Estimates, from a fitted model

ML-estimated volume per atom [Sr2CaWN4 (strontium calcium tungsten nitride) (Fddd)] = 18.3 Å³ per atom

ML-estimated volume per atom [NaBaBiO3 (sodium barium bismuth oxide)] = 17.9 Å³ per atom

ML-estimated volume per atom [MnPtCuS (manganese platinum copper sulfide)] = 15.5 Å³ per atom

ML-estimated volume per atom [CsEuMoO4 (cesium europium molybdenum oxide)] = 18.0 Å³ per atom